Machine-learning estimates for materials that may not exist.

Q: What does ML-r2SCAN give for ZrNb5 [C2/m, #12]?
A: The permittivity at 633 nm (ε2) is 15.7.

Q: What does ML-r2SCAN give for Zr3TaSn2 [Cmmm, #65]?
A: The permittivity at 633 nm (ε2) is 21.9.

Q: What does ML-r2SCAN give for La2Rh3Sn2B4 [P-43m]?
A: The permittivity at 633 nm (ε2) is 17.1.

Task: estimate the ML-r2SCAN result for Ba2NiRhGe2 [P-4m2, #115].
Answer: permittivity at 633 nm (ε2) 10.3

Task: estimate the ML-r2SCAN result for Pt3AgB [C2/m, #12].
Answer: permittivity at 633 nm (ε2) 16.3

Q: What does ML-r2SCAN give for La5Mn2Ni3 [Cmcm, #63]?
A: The permittivity at 633 nm (ε2) is 22.3.

Q: What does ML-r2SCAN give for Zr2CMn [R3m, #160]?
A: The permittivity at 633 nm (ε2) is 16.9.

Task: estimate the ML-r2SCAN result for La4Ge9Pd3Pt3 [R3m, #160].
Answer: permittivity at 633 nm (ε2) 17.8

Task: estimate the ML-r²SCAN+rVV10 result for Mn2BiSb7 [Cm].
Answer: permittivity at 633 nm (ε2) 32.3

Task: estimate the ML-r2SCAN result for Zr2PtBi2 [Pm, #6].
Answer: permittivity at 633 nm (ε2) 20.7

Q: What does ML-r²SCAN+rVV10 give for La2SnBi4 [I4/mmm, #139]?
A: The permittivity at 633 nm (ε2) is 17.4.

Q: What does ML-r²SCAN+rVV10 give for CsLaZn2As4 [I4mm, #107]?
A: The permittivity at 633 nm (ε2) is 3.9.

Task: estimate the ML-r2SCAN result for Y2PtGa10 [P1].
Answer: permittivity at 633 nm (ε2) 32.6

Q: What does ML-r2SCAN give for Mg3Pt2Mo [Ibam, #72]?
A: The permittivity at 633 nm (ε2) is 23.8.

Task: estimate the ML-r2SCAN result for V8MoCr2 [C2/m, #12].
Answer: permittivity at 633 nm (ε2) 28.0

Task: estimate the ML-r2SCAN result for Rh4Ga3Ag [Pm, #6].
Answer: permittivity at 633 nm (ε2) 19.3

Q: What does ML-r2SCAN give for Ca4Al2InSn7Pd4 [P-42m, #111]?
A: The permittivity at 633 nm (ε2) is 17.5.

Task: estimate the ML-r2SCAN result for LaNiIn5 [Pm, #6].
Answer: permittivity at 633 nm (ε2) 26.1

Task: estimate the ML-r2SCAN result for Al15Zn5Ga10Se16S24 [F-43m, #216].
Answer: permittivity at 633 nm (ε2) 0.1

Task: estimate the ML-r2SCAN result for CeZr2Rh3 [P4/mmm, #123].
Answer: permittivity at 633 nm (ε2) 17.4

Q: What does ML-r2SCAN give for HfZr2MoW2 [P4/nmm, #129]?
A: The permittivity at 633 nm (ε2) is 24.1.

Task: estimate the ML-r2SCAN result for Al12Cr5Sb5Rh18 [P6mm].
Answer: permittivity at 633 nm (ε2) 20.2

Task: estimate the ML-r2SCAN result for Hf6Mg3TiGa8Ir5 [R3m, #160].
Answer: permittivity at 633 nm (ε2) 20.6

Q: What does ML-r2SCAN give for Y4TeSeS2 [P2/m, #10]?
A: The permittivity at 633 nm (ε2) is 8.9.

Task: estimate the ML-r2SCAN result for Zr2MgRhCu2B2 [P-4m2, #115].
Answer: permittivity at 633 nm (ε2) 16.8

Task: estimate the ML-r2SCAN result for BaSr3La8Ge8 [Pmm2, #25].
Answer: permittivity at 633 nm (ε2) 16.6

Task: estimate the ML-r2SCAN result for Ca2Cu5Zn4 [Fmmm, #69].
Answer: permittivity at 633 nm (ε2) 9.5

Task: estimate the ML-r2SCAN result for Al3Cu4Ni5P3Au4 [P-4, #81].
Answer: permittivity at 633 nm (ε2) 16.6

Q: What does ML-r2SCAN give for La2PtZnC [P4/mmm, #123]?
A: The permittivity at 633 nm (ε2) is 13.0.

Q: What does ML-r2SCAN give for TaRhSi3 [I4mm, #107]?
A: The permittivity at 633 nm (ε2) is 25.9.

Q: What does ML-r2SCAN give for AlV9Mo3Ru [Fm-3m]?
A: The permittivity at 633 nm (ε2) is 31.9.

Q: What does ML-r2SCAN give for Y6Co2Ag [Pm-3m, #221]?
A: The permittivity at 633 nm (ε2) is 20.8.